Estimated by a model fitted to DFT

monoclinic hafnium oxide, Ca-Si pair (Ca_Hf–Si_O) / ML-estimated DFT-HSE06 / pair binding energy (positive = bound) for (Ca_Hf-Si_O)[4-] from Ca_Hf[2-] + Si_O[2-] -0.94 eV
corundum alumina, interstitial Cr (Cr_i) diffusion, charge state +1 / estimated DFT-r2SCAN / migration barrier 3.17 eV